Estimates, from a fitted model

For each compound: ML-estimated formation enthalpy [eV per atom]; ML-estimated melting point [kelvins]; ML-estimated Vickers hardness [HV]; ML-estimated room-temperature thermal conductivity [W/(cm K)]
Fd3̄m Ni₂Nb -0.23, 1673, 642, 0.331
VGa -0.30, 1574, 472, 0.192
CuBrSN 0.04, 531, 191, 0.0177
CoCl₃ -0.9, 515, 180, 0.0189
FeV₃ -0.14, 1729, 775, 0.243
Pr₃CI₅ -1.5, 1218, 158, 0.0080
Pna2₁ SnRbBr₃ -1.3, 616, 51, 0.00401
Cd₂Eu₃Br₁₀ -1.9, 881, 71, 0.0085
ScSb₁₃ -0.14, 804, 153, 0.081
Co₅₄Al₂₃Mn₂₃ -0.32, 1658, 711, 0.242
Ir₂DyP -1.0, 2127, 857, 0.114
Hg2Mg6SeSrTe8 -1.0, 1190, 112, 0.0061
InSiSe -0.47, 1108, 258, 0.077
Fm3̄m AlF₂ -3.2, 699, 450, 0.0479
NbAl₁.₇₄Cu₀.₂₆ -0.42, 1736, 819, 0.148
I4/mmm MgCa₂N₂ -0.9, 1613, 609, 0.051